# A fitted model's guesses for materials that may not exist (not first-principles results)

We ran ML-HSE06 + SOC on the junction between MgSe and AlxGa1−xSb (x = 0.8125), coherently strained to (001)-oriented In0.375Al0.625As (remark: this method failed a lab check) and found that its conduction band lineup (Al0.8125Ga0.1875Sb measured from MgSe) is 0.04 eV.

We ran ML-HSE06 + SOC on the junction between In0.3125Ga0.6875As0.3125Sb0.6875 and InxAl1−xSb (x = 0.25), coherently strained to (110)-oriented GaSb (remark: this method failed a lab check) and found that its conduction band lineup (In0.25Al0.75Sb measured from In0.3125Ga0.6875As0.3125Sb0.6875) is 0.83 eV.

When the junction between AlAs1−xSbx (x = 0.75) and InxAl1−xAs (x = 0.9375), coherently strained to (110)-oriented In0.5Al0.5As is calculated with ML-HSE06 + SOC (remark: this method failed a lab check), the conduction band lineup (In0.9375Al0.0625As measured from AlAs0.25Sb0.75) is -0.73 eV.

When the junction between AlxGa1−xAs (x = 0.25) and AlP, coherently strained to (001)-oriented GaAs is calculated with ML-HSE06 + SOC (remark: this method failed a lab check), the conduction band lineup (AlP measured from Al0.25Ga0.75As) is -0.52 eV.